Estimated by a model fitted to DFT

cubic Pt(111) deposited on hexagonal Pd2Si(11-21) / ML-predicted r2SCAN+rVV10 / work of interfacial separation: 3.87 J/m²
rhombohedral PtCoO2(0001) deposited on trigonal AlPO4(10-10) / ML-predicted r2SCAN+rVV10 (remark: this method failed a lab check: work of separation) / work of interfacial separation: 1.68 J/m²
cubic Ir2P(111) deposited on orthorhombic PbCl2(101) / ML-predicted r2SCAN+rVV10 (remark: this method failed a lab check: work of separation) / work of interfacial separation: 0.78 J/m²
cubic LaRu2(111) deposited on hexagonal Re(10-10) / ML-predicted r2SCAN+rVV10 / work of interfacial separation: 3.46 J/m²
Fm-3m Cu(100) on Fm-3m Rb2SnCl6(111) / ML-predicted r2SCAN+rVV10 (remark: this method failed a lab check: work of separation) / work of interfacial separation: 0.97 J/m²
Ia-3 Ho2O3(110) on Cmcm CaPtO3(110) / ML-predicted r2SCAN+rVV10 / work of interfacial separation: 2.47 J/m²
cubic Cu(111) deposited on cubic Mo3Ga(111) / ML-predicted r2SCAN+rVV10 / work of interfacial separation: 3.5 J/m²
cubic Cu(110) deposited on hexagonal ZrTe(10-11) / ML-predicted r2SCAN+rVV10 / work of interfacial separation: 2.43 J/m²
orthorhombic LaRh(010) deposited on cubic LiI(100) / ML-predicted r2SCAN+rVV10 (remark: this method failed a lab check: work of separation) / work of interfacial separation: 0.43 J/m²
hexagonal Ni3N(10-11) deposited on trigonal Co2AlSi2(01-11) / ML-predicted r2SCAN+rVV10 / work of interfacial separation: 4.12 J/m²
cubic TiW(110) [bcc (110)] deposited on cubic PrHg(110) / ML-predicted r2SCAN+rVV10 / work of interfacial separation: 2.57 J/m²
tetragonal Ca4As2O(001) deposited on cubic LiH(100) / ML-predicted r2SCAN+rVV10 / work of interfacial separation: 0.43 J/m²
cubic ZrIr3(111) deposited on cubic ZrRh3(111) / ML-predicted r2SCAN+rVV10 / work of interfacial separation: 5.63 J/m²
cubic NdZn(110) deposited on cubic BaSe(100) / ML-predicted r2SCAN+rVV10 (remark: this method failed a lab check: work of separation) / work of interfacial separation: 0.76 J/m²
cubic ScAl3(111) deposited on orthorhombic SiS2(100) / ML-predicted r2SCAN+rVV10 (remark: this method failed a lab check: work of separation) / work of interfacial separation: 0.34 J/m²
cubic MgCu2(110) deposited on orthorhombic Co2Si(100) / ML-predicted r2SCAN+rVV10 / work of interfacial separation: 3.92 J/m²
P-3m1 ZrTe2(0001) on P2/c ZnWO4(010) / ML-predicted r2SCAN+rVV10 (remark: this method failed a lab check: work of separation) / work of interfacial separation: 0.32 J/m²
cubic ZrIr3(111) deposited on cubic ScAl3(111) / ML-predicted r2SCAN+rVV10 / work of interfacial separation: 4.93 J/m²
cubic LuMg(100) deposited on hexagonal PdTe(0001) / ML-predicted r2SCAN+rVV10 / work of interfacial separation: 4.03 J/m²
Be(0001) on VSi2(11−21) (C40 structure) / ML-predicted r2SCAN+rVV10 (remark: this method has passed no lab check, and failed one on pairs that react) / work of separation (WoS): 2.77 J/m²
orthorhombic IrGe(011) deposited on orthorhombic SrSn(010) / ML-predicted r2SCAN+rVV10 / work of interfacial separation: 1.45 J/m²
P4/mmm NbIr(110) on Pmmn Cu3Al(100) / ML-predicted r2SCAN+rVV10 / work of interfacial separation: 3.91 J/m²
cubic ZnTe(110) deposited on monoclinic HfSe3(001) / ML-predicted r2SCAN+rVV10 / work of interfacial separation: 0.2 J/m²
tetragonal CuAlTe2(001) deposited on rhombohedral RbNdO2(0001) / ML-predicted r2SCAN+rVV10 / work of interfacial separation: 0.48 J/m²